Learned estimates of DFT results for real and hypothetical materials

ML-r2SCAN+rVV10 run on Bi₂O₂Se(103) covered by BaAgSb(0001) (remark: this method failed a lab check) finished: interfacial work of separation = 0.8 J m-2
an ML model of a learned potential run on a-Ta₀.₅₉Si₀.₃₇Al₀.₀₄O₁.₈₈₉N₀.₂₅₈ finished: mass density (ρ) = 5.2 g/cm3
ML-r²SCAN run on orthorhombic Ru₂TaCP (Cmcm, no. 63) finished: estimated energy gap = 0.0 eV
ML-r2SCAN+rVV10 run on triclinic In₂Zn₅CS₁₀ (P1̄, no. 2) finished: mean linear CTE at 300 K = 8 10⁻⁶/K